Output of a DFT surrogate (not calculations)

La8Ni3AgNO3 in C2 by ML-r²SCAN, from the Fermi surface -> average plasma frequency 1.92 eV
Si27Ge42Se31 glass by ML-r²SCAN+rVV10 (remark: a learned potential made the glass) -> Young's modulus E 57 GPa
Au (001)/NiSi (111) (MnP type) interface by ML-r²SCAN+rVV10 (remark: this method failed a lab check) -> ideal work of separation 2.62 J/m^2
Ca4Rh2RuC5(100) surface in C2/m by ML-DFT-r2SCAN -> E_surf 0.97 J/m^2
Bi6Sn3TeO18 in P1, F_O defect, under the most favorable growth conditions for the defect by ML-r²SCAN with HSE06 band edges (remark: further charges may be stable) -> formation energy with the Fermi level at midgap 0.05 eV
Cu2SbSe6 in P4/mmm by ML-DFT-r2SCAN (remark: without LO-TO splitting) -> highest optical phonon frequency at Γ 236 cm⁻¹
manganese in I-43m, single strontium impurity atom by ML-DFT-r2SCAN -> dissolution energy from the elemental solute 2.50 eV
amorphous SiO2/HfO2 interface with 3.6×10¹⁴ silver atoms per cm² added as an oxide layer by ML-DFT-r2SCAN (remark: a learned potential made the glass; this method failed a lab check; the HfO2 is largely crystalline) -> Vth shift -0.945 V
Al3Bi2SbPd18 in P-4m2 by ML-DFT-r2SCAN -> shear modulus 52 GPa
junction between NaTaO3 and CaHf0.25Ti0.75O3, pseudomorphic on SrTiO3(001) by an ML model of a dielectric-dependent hybrid + SOC (remark: this method failed a lab check) -> valence band offset ΔEv (positive if lower in CaHf0.25Ti0.75O3) -0.24 eV
Al3GaPd4Se4O12 in P-3m1 by ML-DFT-r2SCAN -> ΔEf -1.56 eV/atom
NiAsTe(100) surface in P21/c by ML-DFT-r2SCAN -> work function φ 4.77 eV